These calculated values have been blurred a little, so none is exact

Task: estimate the approximate HSE06 result for the scandium–silicon complex ($\mathrm{Sc_{Si}}$–$\mathrm{Si_{C}}$) in 4H-SiC.
Answer: charge-state transition level (+/0) referenced to the VBM 0.95 eV

Task: estimate the approximate r²SCAN result for interstitial boron ($\mathrm{B_{i}}$) diffusion in Ga1 P1 (charge state +1).
Answer: energy barrier for three-dimensional migration 0.84 eV

Q: What does approximate HSE06 give for Zr on Y's site next to a vacancy of Y in cubic Y2O3 [Ia-3] (remark: at or just beyond a band edge in HSE06)?
A: The charge-state transition level (2−/3−) referenced to the VBM is 5.99 eV.

Q: What does approximate HSE06 give for the carbon–vacancy complex ($\mathrm{C_{As}}$–$\mathrm{V_{As}}$) in cubic BAs [F$\bar{4}$3m] (remark: C_As–v_As(0) can rearrange into a lower defect; v_As(+1) can rearrange into a lower defect)?
A: The binding energy (p-type limit, E$_{F}$ = E$_{v}$, > 0 is attractive) is 0.87 eV.